Surrogate-model predictions

With surrogate r²SCAN+rVV10, we obtain for titanium aluminide (101) bonded to rhodium silicide (110) (FeSi type) (remark: this method has passed no lab check, and failed one on pairs that react) a work of separation (WoS) of 3.26 J m-2.
Calculations on Fm-3m HoTe(100) on P4/nmm Ta2Se(001) with surrogate r²SCAN+rVV10 yield a work of interfacial separation of 0.62 J m-2.
With surrogate r²SCAN+rVV10, we obtain for P4/nmm TaMoN(001) on I4/mmm Sr4As2O(110) (remark: this method failed a lab check: work of separation) a work of interfacial separation of 0.54 J m-2.
With surrogate r²SCAN+rVV10, we obtain for a ruthenium(0001)/cadmium diarsenide (110) stack (remark: this method failed a lab check: work of separation) a work of interfacial separation of 2.83 J m-2.